{"formula": "monolayer GaS on NiSi2(111)", "xc": "ML-r2SCAN+rVV10 with HSE06 band edges", "remark": "this method failed a lab check", "φ_Bn [eV]": 0.97}
{"formula": "monolayer GeS on Mg(10-10)", "xc": "ML-r2SCAN+rVV10 with HSE06 band edges", "remark": "this method failed a lab check", "φ_Bn [eV]": 0.61}
{"formula": "1L-WSe₂ supported on VTe₂", "xc": "ML-r2SCAN+rVV10 with HSE06 band edges", "remark": "this method failed a lab check", "φ_Bn [eV]": 1.30}
{"formula": "1L-arsenene supported on Y(0001)", "xc": "ML-r2SCAN+rVV10 with HSE06 band edges", "remark": "this method failed a lab check", "φ_Bn [eV]": 1.11}